Estimated by a model fitted to DFT

3C-SiC (No. 216), boron–hafnium defect pair (BC–HfSi)
functional: ML-HSE06 hybrid DFT
remark: shallow levels aren't counted
(1+/0) thermodynamic transition level above the valence band edge: 0.29 eV

alpha-Al2O3 (R-3c), Br on O's site next to interstitial Fe
functional: ML-HSE06 hybrid DFT
remark: shallow levels aren't counted
(1+/1-) thermodynamic transition level above the valence band edge: 7.31 eV